compound	method	Gibbs free energy of grain boundary segregation [eV]
thallium in nickel at 800 K	ML-DFT-r2SCAN	-0.96
technetium in molybdenum at 800 K	ML-DFT-r2SCAN	-0.34